Estimated by a model fitted to DFT

{"formula": "tetragonal YSi2(103) on a Zn(0001) substrate", "xc": "ML-r2SCAN+rVV10", "work of interfacial separation [J/m²]": 1.23}